Output of a DFT surrogate for real and hypothetical materials (not simulated directly).

With ML-DFT-HSE06, we obtain for Ca₆Y₂Ti₂Mo₅O₂₁ in R32, no. 155 a high-frequency relative permittivity of 5.43.